Surrogate-model predictions

| Crystal | Space group | Case | Functional | Remark | Result |
|---|---|---|---|---|---|
| InGaZnO₄ | P2/m | Al replacing In neighboring Zr replacing In, ordered alloy structure | ML-predicted HSE06 | - | binding energy (positive if they attract) (Fermi level at the conduction band's bottom) 0.07 eV |
| monoclinic HfO₂ | P2₁/c | Ba replacing Hf neighboring Fe replacing Hf | ML-predicted HSE06 | shallow levels aren't counted | transition level above valence band (+1/0) 0.57 eV |
| cassiterite (SnO₂) | - | N replacing O neighboring Cl at an interstitial site | ML-estimated HSE06 | - | binding energy (positive if they attract) (N_O(0) + Cl_i(+1) → N_O–Cl_i(+1)) 0.39 eV |
| anatase (TiO₂) | - | Nb replacing Ti neighboring Cr at an interstitial site | ML-HSE06 | shallow levels aren't counted | transition level below conduction band (+4/+3) 1.63 eV |
| β-Ga₂O₃ | - | O-site vacancy neighboring Co at an interstitial site | estimated HSE06 | - | binding energy (positive if they attract) (v_O(+2) + Co_i(+2) → v_O–Co_i(+4)) -1.26 eV |
| zinc-blende Si₀.₅Ge₀.₅ | - | B replacing Si neighboring Cu replacing Ge, ordered alloy structure | surrogate HSE06 | shallow levels aren't counted | transition level above valence band (-2/-3) 1.08 eV |
| α-Al₂O₃ | - | Te replacing O neighboring Fe at an interstitial site | ML-predicted HSE06 | shallow levels aren't counted | transition level above valence band (+5/+4) 0.82 eV |
| diamond cubic Si | - | substitutional Pd neighboring substitutional Pt | ML-predicted HSE06 | - | binding energy (positive if they attract) (Pd_Si(0) + Pt_Si(-1) → Pd_Si–Pt_Si(-1)) 1.23 eV |
| 4H-SiC | P6₃mc | B replacing Si neighboring K at an interstitial site | surrogate HSE06 | - | binding energy (positive if they attract) (Fermi level at the conduction band's bottom) 0.94 eV |
| Sc2O3 | Ia-3 | Sn migration by the interstitial mechanism, bixbyite, charge +4 | ML-estimated r2SCAN | - | migration barrier 2.16 eV |
| zinc-blende GaAs | - | Hf replacing Ga neighboring Ti replacing Ga | estimated HSE06 | - | binding energy (positive if they attract) (Hf_Ga(+1) + Ti_Ga(+1) → Hf_Ga–Ti_Ga(+2)) -0.23 eV |
| wurtzite GaN | P63mc | Sn on Ga's site next to interstitial F | ML-HSE06 | - | binding energy (positive if they attract) (Fermi level at the conduction band's bottom) 0.62 eV |